Surrogate-model predictions

surrogate HSE06 run on monoclinic zirconium oxide, defect pair of a Lu-on-Zr substitution and a La-on-Zr substitution (remark: shallow levels aren't counted) finished: transition level ε(2+/1+) measured from the VBM = 0.27 eV
estimated HSE06 run on 4H-silicon carbide, defect pair of a Cl-on-C substitution and a Cl-on-C substitution (remark: shallow levels aren't counted) finished: transition level ε(1−/2−) measured from the VBM = 3.11 eV
estimated HSE06 run on beta-silicon nitride (space group #176), defect pair of a Sr-on-Si substitution and an O-on-N substitution (remark: shallow levels aren't counted) finished: transition level ε(0/1−) measured from the VBM = 1.4 eV
ML-HSE06 run on hafnium dioxide (space group #29), defect pair of a W-on-Hf substitution and a Na-on-Hf substitution (remark: shallow levels aren't counted) finished: transition level ε(2−/3−) measured from the VBM = 4.12 eV